Estimates, from a fitted model

For each compound: ML-estimated Young's modulus [GPa]; ML-estimated volume per atom [Å³]; ML-estimated total thermal conductivity [W m⁻¹ K⁻¹]; ML-estimated bulk modulus [GPa]
Cd2Co6Er4Ge8Zr = 154 16.9 10.5 120
Eu3O6Pr = 147 15.4 3.08 130
ordered ZrSi0.5Sn0.5 = 174 20 22.8 120
Fe0.98Ni0.02 = 200 11.8 73 160
Ir0.5Cu0.5O2 = 157 10.5 7.4 170
LiYCl4 = 29.5 24 1.43 29
Ta0.54Al0.144In0.016Fe0.3 = 247 15.3 8.0 220
trigonal Mg3Sn2 (space group No. 164) = 54 25 11.4 40
Mo0.79V0.21 = 300 15.1 122 240
C3OTi2V2 = 395 9.7 20.2 260
NaAs4S6F = 29.8 23 1.04 20
Ce8Bi2S15 = 83 25 0.84 67
hexagonal Ti0.81In0.19 (space group No. 194) = 131 17.9 5.4 110
Ti0.6Er0.4B2 = 469 9.8 57 220
In12La4Ni8Si3 = 114 19.7 20.7 90
Na5NbSe5 = 24.5 27 0.95 21
Nd0.667Yb0.647Ga0.02Lu0.667Si2O7 = 181 12.8 3.72 150
CuS6V2 = 74 17.1 3.28 62
cubic HfSbZn (space group No. 216) = 137 20 17.9 90
CaCdIn = 62 26 27.1 44
Ta2.7Ti5.3O0.02 = 75 17.6 12.0 130
Ti0.95Hf0.05N = 460 9.7 51 300
Ta0.29Nb0.71 = 111 18.1 43.3 170
ordered Zr0.2Hf0.8Ge = 191 18.2 9.1 140
rhombohedral O4ScYZn (space group No. 166) = 178 13.0 5.8 150
Gd1.92Er0.08O3 = 155 15.7 4.36 130
Al12Pt = 127 16.6 53 90
Cr0.06Pt0.94 = 184 15.0 35.2 280
Nb3.48Co9.52 = 256 12.3 37.7 220
Ta0.16Fe0.84 = 238 12.6 15.7 170
Ta0.4Hf0.6C0.99 = 501 11.8 32.5 280
Y5Mg5Al11.52Ni0.48Fe4Si6 = 158 17.2 2.81 100